# Approximate values from a learned model for known or invented materials (not first-principles results)

CaMn2As2 (P4/nbm, tetragonal) was studied in ML-r²SCAN, where its vibrational free energy (600 K) equals -164 meV/atom. Within ML-r2SCAN+rVV10, La2OSe2 (Pnma, orthorhombic) is found to have a vibrational free energy (600 K) of -168 meV/atom.